crystal  space group  theory  remark  result
AgAuIn2S4  I-42m  ML-r²SCAN  -  r²SCAN energy gap without spin-orbit interaction 0.18 eV
Y3Mg7In12Hg21  P4/mbm  ML-r²SCAN  -  B/G 4.10
Ca3As4  Fdd2  ML-r²SCAN+rVV10  -  constant-volume specific heat capacity at 298 K 0.393 J/g·K
amorphous Sb10Mg4Se86  -  ML-r²SCAN+rVV10  a learned potential made the glass  CN_avg 2.3